Surrogate-model predictions

## ScB₁₂(110) on top of YNiBi(110)
estimated r²SCAN+rVV10 results
remark: this method failed a lab check: work of separation
work of separation W_sep: 2.58 J/m^2

## LaPd₃(111) on top of Pt₂Te₃(0001)
estimated r²SCAN+rVV10 results
work of separation W_sep: 1.48 J/m^2

## rhombohedral BaTiO₃(112̄0) on top of Cu₂ZnGeSe₄(101)
estimated r²SCAN+rVV10 results
work of separation W_sep: 0.75 J/m^2

## CuZn(110) on TiN(001) (rock salt structure)
estimated r²SCAN+rVV10 results
remark: this method has passed no lab check, and failed one on pairs that react
work of separation W_sep: 1.65 J/m^2

## I41md NbAs(103) on I41md TaAs(001)
estimated r²SCAN+rVV10 results
work of separation W_sep: 3.64 J/m^2

## Ru(101̄0) on top of RuAl(110)
estimated r²SCAN+rVV10 results
work of separation W_sep: 4.84 J/m^2

## ScPt(111) on top of YPt₃(110)
estimated r²SCAN+rVV10 results
work of separation W_sep: 4.6 J/m^2

## Co₂Al₉(001) on top of hexagonal La(0001)
estimated r²SCAN+rVV10 results
work of separation W_sep: 2.54 J/m^2

## Pmc21 AlInN2(010) [wurtzite (10-10)] on Pna21 MgGeN2(100)
estimated r²SCAN+rVV10 results
work of separation W_sep: 3.72 J/m^2

## AuSn(101̄0) on top of LaCd(100)
estimated r²SCAN+rVV10 results
work of separation W_sep: 2.4 J/m^2

## Hf₃Te₂(001) on top of Ti(0001)
estimated r²SCAN+rVV10 results
work of separation W_sep: 2.07 J/m^2

## Cu(100) on top of Cu₂ZnSnS₄(100)
estimated r²SCAN+rVV10 results
remark: this method failed a lab check: work of separation
work of separation W_sep: 1.62 J/m^2

## Ti₂Se(100) on top of Ta₃Al₂C(100)
estimated r²SCAN+rVV10 results
work of separation W_sep: 3.57 J/m^2

## CoAl(110) on top of YCuS₂(001)
estimated r²SCAN+rVV10 results
remark: this method failed a lab check: work of separation
work of separation W_sep: 0.88 J/m^2

## AuSn(0001) on top of Cu₃Sn(021)
estimated r²SCAN+rVV10 results
work of separation W_sep: 2.03 J/m^2

## Zr₅Te₄(100) on top of LaRu₂(110)
estimated r²SCAN+rVV10 results
work of separation W_sep: 1.78 J/m^2

## TiAl(101) on KCl(110) (rock salt structure)
estimated r²SCAN+rVV10 results
remark: this method failed a lab check: a work of adhesion's change between two substrates
work of separation W_sep: 0.56 J/m^2

## NiB(111) on top of NaCl(110)
estimated r²SCAN+rVV10 results
remark: this method failed a lab check: work of separation
work of separation W_sep: 0.44 J/m^2

## Pt₃Ge(101) on top of Sr₂TiO₄(001)
estimated r²SCAN+rVV10 results
remark: this method failed a lab check: work of separation
work of separation W_sep: 1.21 J/m^2

## Ho(0001) on top of cubic TaN(100)
estimated r²SCAN+rVV10 results
work of separation W_sep: 2.91 J/m^2

## LuS(100) on top of YSi(001)
estimated r²SCAN+rVV10 results
work of separation W_sep: 1.15 J/m^2

## P4/mmm NbIr(110) on Pm-3m TbZn(100)
estimated r²SCAN+rVV10 results
work of separation W_sep: 3.91 J/m^2

## Ca(111) on NiGe(111) (MnP structure)
estimated r²SCAN+rVV10 results
remark: this method has passed no lab check, and failed one on pairs that react
work of separation W_sep: 2.26 J/m^2

## Ru₂Si(001) on top of Ti(101̄0)
estimated r²SCAN+rVV10 results
work of separation W_sep: 5.47 J/m^2